Neural-network predictions for real and hypothetical materials (not first-principles results):

We ran ML-DFT (r2SCAN) on the (100) surface of Ba3Be5In2O11 (Pm) (from the bulk band edges) and found that its electron affinity is 1.43 eV. We ran ML-r2SCAN+rVV10 on the (1110) surface plane of ordered Mg₀.₂Hg₀.₄Zn₀.₄Se (I-4m2, No. 119) (from the bulk band edges) and found that its electron affinity is 5.04 eV. When the (331) surface of Sr4As2Te (Fd-3m) (from the bulk band edges) is calculated with ML-r2SCAN+rVV10, the electron affinity is 2.07 eV. We ran ML-DFT (r2SCAN) on the (110) surface plane of Ce₄Cl₃NO₃ (Cmc2₁, No. 36) (from the bulk band edges) and found that its electron affinity is 2.68 eV. We ran ML-DFT (r2SCAN) on the (100) surface of Ca2AlSbO6 (Fm-3m) (from the bulk band edges) and found that its electron affinity is 1.56 eV. We ran ML-hybrid DFT (HSE06) on the (100) surface plane of CS₃Sr (I4/mcm, No. 140) (from the bulk band edges) and found that its electron affinity is 3.23 eV. When the (110) surface plane of AgCaF₈U (I-4, No. 82) (from the bulk band edges) is calculated with ML-r2SCAN+U, the electron affinity is 6.22 eV. We ran ML-hybrid DFT (HSE06) on the (0001) surface plane of Bi₂F₂OS (R-3m, No. 166) (from the bulk band edges) and found that its electron affinity is 4.00 eV. When the (10-14) surface plane of IrMn₂O₉Ra₃ (R-3m, No. 166) (from the bulk band edges) is calculated with ML-hybrid DFT (HSE06), the electron affinity is 3.35 eV. When the (100) surface plane of Ge₃P (P-4m2, No. 115) (from the bulk band edges) is calculated with ML-hybrid DFT (HSE06), the electron affinity is 4.31 eV. We ran ML-hybrid DFT (HSE06) on the (010) surface plane of aluminum metaphosphate (AlP₃O₉) (P2₁/c, No. 14) (from the bulk band edges) and found that its electron affinity is 2.50 eV. We ran ML-DFT (r2SCAN) on the (110) surface plane of ordered Cs₄.₅Na₁.₅Sn₆Te₂Mo (Cmcm, No. 63) (from the bulk band edges) and found that its electron affinity is 1.77 eV. When the (100) surface plane of O₆SbSr₂Y (Fm-3m, No. 225) (from the bulk band edges) is calculated with ML-DFT (r2SCAN), the electron affinity is 0.43 eV. When the (110) surface plane of Cr₄FeLiS₈ (F-43m, No. 216) (from the bulk band edges) is calculated with ML-DFT (r2SCAN), the electron affinity is 5.32 eV. We ran ML-hybrid DFT (HSE06) on the (310) surface plane of Se₂SnTeZn₂ (Cmc2₁, No. 36) (from the bulk band edges) and found that its electron affinity is 3.66 eV. We ran ML-r2SCAN+rVV10 on the (31-1) surface plane of C₁₀H₁₇O₂PS (C2, No. 5) (from the bulk band edges) and found that its electron affinity is 1.14 eV. We ran ML-hybrid DFT (HSE06) on the (001) surface plane of S₄Sb₂Zn (C2/m, No. 12) (from the bulk band edges) and found that its electron affinity is 3.86 eV. We ran ML-hybrid DFT (HSE06) on the (001) surface plane of CaO₅Sr₂Ti (Immm, No. 71) (from the bulk band edges) and found that its electron affinity is 0.05 eV. When the (100) surface plane of tin diselenide (SnSe₂) (P4₂/nmc, No. 137) (from the bulk band edges) is calculated with ML-r2SCAN+rVV10, the electron affinity is 5.24 eV. We ran ML-hybrid DFT (HSE06) on the (101) surface plane of Ga₃In₂O₆S₆Sc₃ (P-1, No. 2) (from the bulk band edges) and found that its electron affinity is 3.55 eV. When the (011) surface of KYHfS4 (Pmma) (from the bulk band edges) is calculated with ML-DFT (r2SCAN), the electron affinity is 3.63 eV. We ran ML-hybrid DFT (HSE06) on the (100) surface plane of CdF₄Li (P2₁/c, No. 14) (from the bulk band edges) and found that its electron affinity is 7.17 eV. When the (110) surface of Al2AsS4 (P4/nnc) (from the bulk band edges) is calculated with ML-r2SCAN+rVV10, the electron affinity is 3.37 eV. When the (103) surface plane of In₂SSe₂ (Imm2, No. 44) (from the bulk band edges) is calculated with ML-hybrid DFT (HSE06), the electron affinity is 4.88 eV. We ran ML-r2SCAN+rVV10 on the (001) surface plane of AuBr₃Rb (C2/m, No. 12) (from the bulk band edges) and found that its electron affinity is 5.07 eV. When the (100) surface plane of CaCd₂Se₂Te (Cmc2₁, No. 36) (from the bulk band edges) is calculated with ML-r2SCAN+rVV10, the electron affinity is 3.98 eV. When the (11-20) surface plane of Ag₃NO₃Te (R3c, No. 161) (from the bulk band edges) is calculated with ML-hybrid DFT (HSE06), the electron affinity is 4.25 eV. We ran ML-hybrid DFT (HSE06) on the (110) surface plane of S12A7 (Sr₁₂Al₁₄O₃₃) (I-4, No. 82) (from the bulk band edges) and found that its electron affinity is 1.47 eV. We ran ML-DFT (r2SCAN) on the (11-20) surface plane of In₂Ni₂O₅ (R3m, No. 160) (from the bulk band edges) and found that its electron affinity is 4.34 eV. When the (001) surface plane of InO₆Y₃ (C2, No. 5) (from the bulk band edges) is calculated with ML-hybrid DFT (HSE06), the electron affinity is 1.47 eV. When the (11-20) surface plane of As₆CdHf₄O₂₄ (R-3, No. 148) (from the bulk band edges) is calculated with ML-hybrid DFT (HSE06), the electron affinity is 3.11 eV. We ran ML-DFT (r2SCAN) on the (001) surface plane of As₃N₅ (C2/c, No. 15) (from the bulk band edges) and found that its electron affinity is 3.44 eV.